According to ML-r2SCAN, Pt3Sn2PdY3 (P-62m) has a formation energy of -1.15 eV per atom.

At the ML-r2SCAN+rVV10 level, NaCa3BiAs3Ir4 (F-43m) shows a formation energy of -0.54 eV per atom.

According to ML-r2SCAN, Ca3Ga15Re3Ni8Au (R3m) has a formation energy of -0.35 eV per atom.

At the ML-optB86b-vdW level, PdTe2I6 (P-1) shows a formation energy of -0.11 eV per atom.

According to ML-r2SCAN+U, FeZr4O9 (P1) has a formation energy of -3.45 eV per atom.

At the ML-r2SCANh level, Nb2Ca2O7 (Cmcm) shows a formation energy of -3.20 eV per atom.

According to ML-r2SCAN+rVV10, Mn2Pr4Sb3As6 (P1) has a formation energy of -1.03 eV per atom.

At the ML-r2SCAN level, Ca3Th6Mn12In11 (Pm) shows a formation energy of -0.28 eV per atom.